Neural-network predictions for real and hypothetical materials (not calculations).

cubic MgSi4Pb3O12 (Pm-3m, #221) | ML-r2SCAN meta-GGA | hydrostatic bulk modulus 157 GPa
cubic Y3Si (Fm-3m, #225) | ML-r2SCAN meta-GGA | hydrostatic bulk modulus 56 GPa